ML-r²SCAN gives the interface between largely disordered Lu3Nb and SiO2 (remark: a learned potential made the glass) a work of separation with slabs frozen at the interface geometry of 4.08 J m-2.
ML-r²SCAN predicts that the interface between LaHf and Al2O3 (remark: a learned potential made the glass) has a work of separation with slabs frozen at the interface geometry of 2.91 J m-2.
ML-r²SCAN predicts that the interface between crystalline HfTi and Al2O3 (remark: a learned potential made the glass) has a work of separation with slabs frozen at the interface geometry of 4.25 J m-2.
ML-r²SCAN gives the interface between Zn3Ta and Al2O3, with 2 interfacial O atoms per nm² (remark: a learned potential made the glass) a work of separation with slabs frozen at the interface geometry of 1.75 J m-2.
ML-r²SCAN predicts that the interface between Al3Ga and HfO2 (remark: a learned potential made the glass) has a work of separation with slabs frozen at the interface geometry of 1.98 J m-2.
ML-r²SCAN gives the interface between Mo3Zn and HfO2 (remark: a learned potential made the glass) a work of separation with slabs frozen at the interface geometry of 1.83 J m-2.
ML-r²SCAN gives the interface between largely disordered Ag3Sr and ZrO2, with 7 interfacial O atoms per nm² (remark: a learned potential made the glass) a work of separation with slabs frozen at the interface geometry of 3.27 J m-2.
ML-r²SCAN gives MgW on amorphous Al2O3 (remark: a learned potential made the glass) a work of separation with slabs frozen at the interface geometry of 1.71 J m-2.
ML-r²SCAN predicts that the interface between Co3Fe and HfO2, with 4.5 interfacial O atoms per nm² (remark: a learned potential made the glass) has a work of separation with slabs frozen at the interface geometry of 2.65 J m-2.
ML-r²SCAN gives the interface between crystalline Nb3YN4 and ZrO2, with 2 interfacial O atoms per nm² (remark: a learned potential made the glass) a work of separation with slabs frozen at the interface geometry of 3.91 J m-2.
ML-r²SCAN predicts that the interface between crystalline Ta3Zr and HfO2, with 7 interfacial O atoms per nm² (remark: a learned potential made the glass) has a work of separation with slabs frozen at the interface geometry of 2.65 J m-2.
ML-r²SCAN predicts that RuTi on amorphous Al2O3 with 7 O/nm² between them (remark: a learned potential made the glass) has a work of separation with slabs frozen at the interface geometry of 2.83 J m-2.
ML-r²SCAN predicts that the interface between IrLa and ZrO2 (remark: a learned potential made the glass) has a work of separation with slabs frozen at the interface geometry of 3.12 J m-2.
ML-r²SCAN predicts that the interface between crystalline HfMoC2 and Al2O3 (remark: a learned potential made the glass) has a work of separation with slabs frozen at the interface geometry of 1.42 J m-2.
ML-r²SCAN predicts that the interface between MgTa and ZrO2 (remark: a learned potential made the glass) has a work of separation with slabs frozen at the interface geometry of 2.10 J m-2.
ML-r²SCAN predicts that the interface between Hf3V and ZrO2 (remark: a learned potential made the glass) has a work of separation with slabs frozen at the interface geometry of 4.60 J m-2.
ML-r²SCAN gives the interface between Mo3Mn and SiO2 (remark: a learned potential made the glass) a work of separation with slabs frozen at the interface geometry of 1.78 J m-2.
ML-r²SCAN predicts that Co3W on amorphous Al2O3 (remark: a learned potential made the glass) has a work of separation with slabs frozen at the interface geometry of 1.82 J m-2.
ML-r²SCAN predicts that the interface between HfW and HfO2, with 2 interfacial O atoms per nm² (remark: a learned potential made the glass) has a work of separation with slabs frozen at the interface geometry of 3.76 J m-2.
ML-r²SCAN gives largely disordered TiHf on amorphous ZrO2 with 7 O/nm² between them (remark: a learned potential made the glass) a work of separation with slabs frozen at the interface geometry of 3.69 J m-2.
ML-r²SCAN predicts that the interface between largely disordered CrTi and ZrO2 (remark: a learned potential made the glass) has a work of separation with slabs frozen at the interface geometry of 4.67 J m-2.
ML-r²SCAN gives the interface between BiLu and Al2O3 (remark: a learned potential made the glass) a work of separation with slabs frozen at the interface geometry of 1.60 J m-2.
ML-r²SCAN gives Os3Ru on amorphous HfO2 (remark: a learned potential made the glass) a work of separation with slabs frozen at the interface geometry of 2.18 J m-2.
ML-r²SCAN gives the interface between largely disordered LaPb and Al2O3 (remark: a learned potential made the glass) a work of separation with slabs frozen at the interface geometry of 2.59 J m-2.
ML-r²SCAN predicts that the interface between ZrTi and HfSiO4 (remark: a learned potential made the glass) has a work of separation with slabs frozen at the interface geometry of 3.15 J m-2.
ML-r²SCAN predicts that LaNi on amorphous ZrO2 with 7 O/nm² between them (remark: a learned potential made the glass) has a work of separation with slabs frozen at the interface geometry of 3.60 J m-2.
ML-r²SCAN gives largely disordered Tl3Hf on amorphous HfSiO4 (remark: a learned potential made the glass) a work of separation with slabs frozen at the interface geometry of 0.91 J m-2.
ML-r²SCAN gives the interface between crystalline WTiN2 and HfO2, with 2 interfacial O atoms per nm² (remark: a learned potential made the glass) a work of separation with slabs frozen at the interface geometry of 3.65 J m-2.
ML-r²SCAN gives the interface between Mg3Ca and HfSiO4 (remark: a learned potential made the glass) a work of separation with slabs frozen at the interface geometry of 1.91 J m-2.
ML-r²SCAN gives the interface between crystalline ReZr and HfSiO4, with 2 interfacial O atoms per nm² (remark: a learned potential made the glass) a work of separation with slabs frozen at the interface geometry of 2.77 J m-2.
ML-r²SCAN gives the interface between Mn3Co and Al2O3 (remark: a learned potential made the glass) a work of separation with slabs frozen at the interface geometry of 2.07 J m-2.
ML-r²SCAN predicts that the interface between crystalline Os3Zr and HfO2, with 4.5 interfacial O atoms per nm² (remark: a learned potential made the glass) has a work of separation with slabs frozen at the interface geometry of 3.44 J m-2.